Estimated by a model fitted to DFT

surrogate HSE06 predicts that the F_O-Fe_i pair in rhombohedral LaAlO3 has a fixed-charge binding energy for F_O(+1) + Fe_i(+4) → F_O–Fe_i(+5) of -0.58 eV.
ML-predicted HSE06 predicts that substitutional Ta on the Ga sublattice diffusing with a Ga vacancy carrying total charge -2 in β-Ga2O3 has an activation energy for migration of 2.51 eV.
ML-HSE06 predicts that the Y-on-Si substitution in the first coordination shell of a single Si atom replacing N in β-Si3N4 (remark: shallow levels aren't counted) has a 0/-2 level below the conduction band minimum of 1.84 eV.
ML-predicted HSE06 gives N on O's site next to interstitial Ni in rock-salt MgO (remark: shallow levels aren't counted) a transition level above valence band (0/-1) of 4.85 eV.
ML-predicted r2SCAN gives vanadium interstitial migration in rhombohedral LiTaO3 (R3c) (charge state +2) a migration barrier of 2.22 eV.
ML-predicted HSE06 predicts that Pd on the C sublattice paired with Ge at a site normally held by Si at nearest-neighbour distance in zinc-blende SiC (remark: shallow levels aren't counted) has a position of the +1/0 level above the VBM of 1.23 eV.
estimated HSE06 gives the nearest-neighbour pair of Sn substituting for Hf and the C_i defect in monoclinic HfO2 (P21/c) (remark: shallow levels aren't counted) a transition level above valence band (+4/+2) of 2.67 eV.
ML-r2SCAN gives P on interstitial sites with charge -1 in rutile GeO2 an energy barrier for diffusion (excluding formation) of 1.22 eV.
ML-predicted HSE06 predicts that a complex of interstitial N and the Y-on-Ga substitution at nearest-neighbour separation in hexagonal GaN (remark: shallow levels aren't counted) has an energy of the +3/+2 transition above the valence band top of 0.09 eV.
ML-predicted HSE06 predicts that Ca on Zn's site next to a vacancy of O in wurtzite ZnO (P63mc) has a Fermi-level-dependent binding energy at the valence band's top of 0.09 eV.
ML-estimated HSE06 gives a complex of P in place of one Si atom and interstitial Na in c-Si a charge-conserving binding energy for P_Si(+1) + Na_i(+1) → P_Si–Na_i(+2) of -0.54 eV.
ML-estimated HSE06 predicts that the Sn_Al-Be_i complex in α-Al2O3 has a binding energy of the pair in charge state -1 of 1.06 eV.
estimated r2SCAN gives the +2 state of S(O) diffusing via V(O) in ZrO2 (tetragonal) a migration enthalpy of 1.58 eV.
ML-estimated r2SCAN gives the +4 state of the Hf interstitial in AlN (P63mc) (wurtzite) an energy barrier for diffusion (excluding formation) of 2 eV.
ML-HSE06 predicts that Ag substituting for B and Ga at a site normally held by B on neighbouring sites in h-BN has a binding energy (positive if they attract) (Ag_B(0) + Ga_B(0) → Ag_B–Ga_B(0)) of 0.72 eV.
ML-predicted HSE06 predicts that a complex of Cl occupying one As site and one C atom in place of a host As atom at nearest-neighbour separation in zinc-blende GaAs has a binding energy with the Fermi level at the conduction band's bottom of 0.22 eV.
estimated r2SCAN gives vacancy-assisted Se on O sites (with V_O), q = 0 in α-quartz SiO2 an energy barrier for diffusion (excluding formation) of 4.78 eV.
ML-predicted HSE06 predicts that substitutional As on the Mo site adjacent to the Sr-on-Mo substitution in 2H-MoS2 (P63/mmc) has a charge-neutral pair binding energy of 1.07 eV.
estimated r2SCAN gives P(i)^+1 in Hf0.5Zr0.5O2 in hafnia's polar orthorhombic form, with Hf and Zr in alternate (001) planes a migration barrier of 1.1 eV.
ML-estimated HSE06 gives vacancy-assisted W on Cd sites (with V_Cd) with charge -3 in CdTe (zinc-blende) an energy barrier for diffusion (excluding formation) of 1.61 eV.
surrogate r2SCAN gives Re migration by the interstitial mechanism in In2O3 (Ia-3) (bixbyite, charge +3) a hopping barrier for long-range diffusion of 1.96 eV.
estimated HSE06 gives Cr at an interstitial site adjacent to As substituting for C in diamond a binding energy with the Fermi level at the valence band's top of -1.64 eV.
ML-predicted HSE06 predicts that mobile interstitial Sb carrying total charge 0 in BeO (P63mc) (wurtzite) has a migration barrier of 1.06 eV.
ML-predicted HSE06 predicts that Mn replacing a Ga atom beside As substituting for Ga in zinc-blende GaSb has a binding energy with the Fermi level at the conduction band's bottom of 0.13 eV.